1. BaNbCr2CuS7 [Cc, No. 9]: ML-r2SCAN and PBEsol+U wavenumber of the most intense infrared band 288 1/cm
2. Yb3BiSb [Pmmn, No. 59]: ML-r2SCAN+rVV10 phonon contribution to the Helmholtz free energy (T = 50 K) 13 meV atom⁻¹
3. K4AgNp3O12 [Im-3m]: ML-r2SCAN shifted to the HSE06 gap direct absorption onset at α = 10 μm⁻¹ 3.6 eV
4. FrAs2S3 [P-3m1]: ML-r2SCAN shifted to the HSE06 gap Δn(λ → ∞) 0.3
5. Sc7Ge8SbPt4 [F-43m, No. 216]: ML-r²SCAN mass per unit volume 7.8 g/cc
6. BaMgSr2(BO3)2F2 [P-3, No. 147]: ML-r²SCAN electron Fröhlich parameter αe 3.2
7. NaIO4 [I41/a, No. 88]: ML-r2SCAN + spin-orbit coupling SOC-induced conduction-band spin splitting 0 meV
8. Ag3MgNi4O12 [Im-3, No. 204]: ML-r2SCAN+U spin polarization ratio at the Fermi level 98 %
9. LiAl2Ga2BO8 [F-43m, No. 216]: ML-r2SCAN+rVV10 and r2SCAN hole polaron binding energy 489 meV
10. Cr2NS [P6/mmm, No. 191]: ML-r²SCAN position of the reflectivity dip 483 nm
11. BaSr3Y2Pt2 [P3m1]: ML-r²SCAN imaginary part of the relative permittivity at 633 nm 9
12. AgBi2InTe5 [Fddd, No. 70]: ML-r2SCAN shifted to the HSE06 gap + spin-orbit coupling optical absorption coefficient for vertical transitions at a wavelength of 589 nm 66 per μm